ML estimates for possibly hypothetical materials (not simulated directly).

ML-r²SCAN+rVV10 with HSE06 band edges run on Sr(111) on LaScO3(100) (orthorhombic perovskite structure) finished: barrier height ΦBn = 1.29 eV
ML-r²SCAN+rVV10 with HSE06 band edges run on Ni(111) bonded to Ti-terminated CaTiO3(010) finished: barrier height ΦBn = 0.57 eV
ML-r²SCAN+rVV10 with HSE06 band edges run on NiAl(110) on TiO2-ended SrTiO3(001) (cubic perovskite structure) finished: barrier height ΦBn = 0.16 eV
ML-r²SCAN+rVV10 with HSE06 band edges run on Be(0001) bonded to BeO(11−20) finished: barrier height ΦBn = 5.26 eV
ML-r²SCAN+rVV10 with HSE06 band edges run on Zr(0001) on Li2CO3(001) (zabuyelite structure) finished: barrier height ΦBn = 2.41 eV
ML-r²SCAN+rVV10 with HSE06 band edges run on TiN(001) bonded to K-terminated KMgF3(001) finished: barrier height ΦBn = 3.04 eV
ML-r²SCAN+rVV10 with HSE06 band edges run on Cu(001) on LiF(110) (rock salt structure) finished: barrier height ΦBn = 5.94 eV
ML-r²SCAN+rVV10 with HSE06 band edges run on CuZn(110) bonded to CaWO4(112) finished: barrier height ΦBn = 1.34 eV
ML-r²SCAN+rVV10 with HSE06 band edges run on Ag(001) on MgTiO3(10−14) (ilmenite structure) finished: barrier height ΦBn = 1.08 eV
ML-r²SCAN+rVV10 with HSE06 band edges run on Sn(100) bonded to 4H-type SiC(11−20) finished: barrier height ΦBn = 1.50 eV
ML-r²SCAN+rVV10 with HSE06 band edges run on Ni(111) on In2O3(11−20) (corundum structure) finished: barrier height ΦBn = -0.41 eV
ML-r²SCAN+rVV10 with HSE06 band edges run on Pb(001) on NaCl(110) (rock salt structure) finished: barrier height ΦBn = 2.81 eV
ML-r²SCAN+rVV10 with HSE06 band edges run on Al3Sc(111) bonded to Sr-terminated SrHfO3(010) finished: barrier height ΦBn = 1.60 eV
ML-r²SCAN+rVV10 with HSE06 band edges run on Sr(111) bonded to ZrSiO4(101) finished: barrier height ΦBn = 1.52 eV
ML-r²SCAN+rVV10 with HSE06 band edges run on CuZn(110) bonded to KBr(110) finished: barrier height ΦBn = 2.64 eV
ML-r²SCAN+rVV10 with HSE06 band edges run on Li(110) bonded to α-silicon nitride-type Si3N4(0001) finished: barrier height ΦBn = 3.10 eV
ML-r²SCAN+rVV10 with HSE06 band edges run on Na(110) bonded to β-gallia-type Al2O3(100) finished: barrier height ΦBn = 1.17 eV
ML-r²SCAN+rVV10 with HSE06 band edges run on Hf(0001) bonded to KBr(110) finished: barrier height ΦBn = 1.23 eV
ML-r²SCAN+rVV10 with HSE06 band edges run on TiN(001) bonded to Sr-terminated SrHfO3(101) finished: barrier height ΦBn = 1.23 eV
ML-r²SCAN+rVV10 with HSE06 band edges run on Pd(111) on LiNbO3(11−20) (lithium niobate structure) finished: barrier height ΦBn = 1.40 eV
ML-r²SCAN+rVV10 with HSE06 band edges run on Li(110) bonded to 4H-type SiC(10−10) finished: barrier height ΦBn = 1.70 eV
ML-r²SCAN+rVV10 with HSE06 band edges run on TiN(001) bonded to YF3(001) finished: barrier height ΦBn = 2.89 eV
ML-r²SCAN+rVV10 with HSE06 band edges run on Bi(0001) bonded to LiNbO3(11−20) finished: barrier height ΦBn = 0.95 eV
ML-r²SCAN+rVV10 with HSE06 band edges run on Hf(0001) bonded to Sc2O3(110) finished: barrier height ΦBn = 1.19 eV